Estimated by a model fitted to DFT

ML-HSE06 hybrid DFT gives Hf-vacancy-assisted migration of Hf-site Be in hafnium(IV) oxide [Pca2₁] (polar orthorhombic, q = -6) a migration barrier of 1.96 eV. estimated HSE06 hybrid DFT predicts that a pair made of a substitutional Si impurity at the Al site and a substitutional Ba impurity at the Al site (Si_Al–Ba_Al) in sapphire (aluminum(III) oxide) (remark: shallow levels aren't counted) has a (+2/+1) thermodynamic transition level above the valence band edge of 0.84 eV. ML-HSE06 hybrid DFT predicts that a pair made of interstitial O and a substitutional B impurity at the C site (Oᵢ–B_C) in 3C-carborundum (remark: shallow levels aren't counted) has a (+2/+1) thermodynamic transition level above the valence band edge of 0.2 eV. estimated HSE06 hybrid DFT predicts that a pair made of interstitial Mn and a substitutional Mg impurity (Mnᵢ–Mg_Si) in diamond cubic elemental silicon has a binding energy E_b (Mg_Si⁻¹ + Mnᵢ⁺² → (Mg_Si-Mnᵢ)⁺¹, > 0 is attractive) of 2.14 eV.